Machine-learning estimates, not calculations

CoSn₂(100) with an IrGe₄(101̄0) overlayer / ML-estimated r²SCAN+rVV10 / interface separation energy: 1.6 J/m^2